Estimated by a model fitted to DFT

We ran ML-predicted r2SCAN+rVV10 on the cubic Ni₃Si (110)/trigonal SnSe₂ (0001) interface (remark: this method failed a lab check: work of separation) and found that its work of separation is 2.65 J m-2. When Cmce CoGe2(110) on F-43m NbFeSb(110) is calculated with ML-predicted r2SCAN+rVV10 (remark: this method failed a lab check: work of separation), the work of separation is 2.99 J m-2. When the cubic PtSn₂ (111)/tetragonal NbAs (001) interface is calculated with ML-predicted r2SCAN+rVV10, the work of separation is 2.69 J m-2. We ran ML-predicted r2SCAN+rVV10 on the orthorhombic Zr₃AlN (001)/cubic BaMoO₃ (100) interface and found that its work of separation is 3.27 J m-2. When the hexagonal Tl (101̄0)/tetragonal FePt (101) interface is calculated with ML-predicted r2SCAN+rVV10, the work of separation is 1.99 J m-2. We ran ML-predicted r2SCAN+rVV10 on the tetragonal Pt₂Si (100)/rhombohedral CuGaO₂ (011̄2) interface (remark: this method failed a lab check: work of separation) and found that its work of separation is 1.2 J m-2. We ran ML-predicted r2SCAN+rVV10 on the hexagonal Co (101̄1)/tetragonal CuBS₂ (103) interface (remark: this method failed a lab check: work of separation) and found that its work of separation is 1.93 J m-2. When the cubic TiW (111) [bcc (111)]/cubic Th (111) interface is calculated with ML-predicted r2SCAN+rVV10, the work of separation is 3.45 J m-2.